Approximate values: calculated results with some random noise added.

The approximate hybrid DFT (HSE06) metastable transition level below conduction band (+3/+2) for Li_Ga-S_O in beta-gallium sesquioxide is 2.8 eV.
In the case of a vacancy of As next to interstitial H in zinc-blende AlAs (F-43m), the metastable transition level above valence band (+1/0) from approximate DFT (r2SCAN) is 0.52 eV.
Checked the approximate PBE0 transition level above valence band (+1/0) for Y_Ca-V_F in fluorite calcium difluoride and got about 8.33 eV.
For the work of separation for a film of Co(100) [Fm-3m] on YSi2(10-10) [P6/mmm], the approximate r2SCAN+rVV10 value is about 2.88 J/m².
The electron barrier from the lower sheet into the upper for a vertical BiClTe/HfS3 heterostructure of monolayers, according to approximate r2SCAN+rVV10 with HSE06 band edges, is about 0.01 eV.
The short answer is that the approximate r2SCAN+rVV10 with HSE06 band edges valence offset (film less substrate) for Si3N4(10-10) [P63/m] covered by SmSF(001) [P4/nmm] (remark: 4f levels left out) is about 1.20 eV.
The short answer is that the approximate DFT (r2SCAN) upper bound on the migration barrier (within the (1 0 0) plane) for vacancy-assisted diffusion of substitutional S on O sites in θ-aluminum(III) oxide (q=0) (remark: At the highest saddle the closed shell isn't the lowest electronic state) is 5.25 eV.
In approximate hybrid DFT (HSE06), the metastable transition level below conduction band (+1/0) associated with V_Sb in zinc-blende gallium(III) antimonide (remark: v_Sb can rearrange into a lower defect) is about 0.5 eV.
